Pb3Zn3WS6(PS4)2 (space group #150) by ML-r2SCANh => static dielectric constant 18.0